Estimated by a model fitted to DFT

Pt(111)/TaNi2(001) | estimated r2SCAN+rVV10 | interface separation energy 4.62 J m⁻²
Pt2Si3(10-10)/Ag(100) | estimated r2SCAN+rVV10 | interface separation energy 1.96 J m⁻²
MgAu(111)/Ti5Al2C3(0001) | estimated r2SCAN+rVV10 | interface separation energy 3.13 J m⁻²
La(001) on LaB6(111) (calcium hexaboride structure) | estimated r2SCAN+rVV10 (remark: this method has passed no lab check, and failed one on pairs that react) | work of interfacial separation per unit area 2.01 J m⁻²
Fm-3m ZrN(100) on P63/mmc V2AlC(0001) | estimated r2SCAN+rVV10 | interface separation energy 2.91 J m⁻²
TiAl(001)/Au(100) | estimated r2SCAN+rVV10 | interface separation energy 4.88 J m⁻²
ZrTe2(0001)/NiSb(10-10) | estimated r2SCAN+rVV10 | interface separation energy 0.37 J m⁻²
Co-terminated CoSi(111) (FeSi type)/Y(0001) interface | estimated r2SCAN+rVV10 (remark: this method has passed no lab check, and failed one on pairs that react) | work of interfacial separation per unit area 3.6 J m⁻²
TaB2(0001)/TaNi3(010) | estimated r2SCAN+rVV10 | interface separation energy 5.6 J m⁻²
O-terminated PtCoO2(0001) (delafossite type)/Sb(0001) interface | estimated r2SCAN+rVV10 (remark: this method has passed no lab check, and failed one on pairs that react) | work of interfacial separation per unit area 1.45 J m⁻²
P6/mmm NbB2(10-11) on Fm-3m HfC(100) | estimated r2SCAN+rVV10 | interface separation energy 2.35 J m⁻²
Pd13Te3(100)/WN(10-10) | estimated r2SCAN+rVV10 | interface separation energy 1.8 J m⁻²
ErMg(110)/Ta2N(10-10) | estimated r2SCAN+rVV10 | interface separation energy 3.26 J m⁻²
Pm-3m CuAu3(100) on Pm-3m CoGa(110) | estimated r2SCAN+rVV10 | interface separation energy 2.91 J m⁻²
Y2Si2O7(110) (thortveitite type)/Re(0001) interface | estimated r2SCAN+rVV10 (remark: this method failed a lab check: a work of adhesion's change between two substrates) | work of interfacial separation per unit area 1.22 J m⁻²
MoB(001)/TiSi(001) | estimated r2SCAN+rVV10 | interface separation energy 3.25 J m⁻²
Cmcm SrSn(010) on P-43m Cu3TaSe4(110) | estimated r2SCAN+rVV10 (remark: this method failed a lab check: work of separation) | interface separation energy 1.02 J m⁻²
ZrTe3(001)/VIr3(100) | estimated r2SCAN+rVV10 | interface separation energy 2.32 J m⁻²
HfSi2(021)/FeP2(010) | estimated r2SCAN+rVV10 (remark: this method failed a lab check: work of separation) | interface separation energy 2.25 J m⁻²
Ta2N(10-10)/triclinic HfZrO4(001) [baddeleyite (001)] | estimated r2SCAN+rVV10 (remark: this method failed a lab check: work of separation) | interface separation energy 3.1 J m⁻²
NiSi(001)/Ni3Ge(100) | estimated r2SCAN+rVV10 | interface separation energy 4.75 J m⁻²
CoB(210)/BaMoO3(100) | estimated r2SCAN+rVV10 | interface separation energy 2.35 J m⁻²
triclinic HfZrO4(110) [baddeleyite (110)]/BaSiO3(001) | estimated r2SCAN+rVV10 | interface separation energy 1.34 J m⁻²
Cu2GeTe3(101)/K2S3(110) | estimated r2SCAN+rVV10 (remark: this method failed a lab check: work of separation) | interface separation energy 0.44 J m⁻²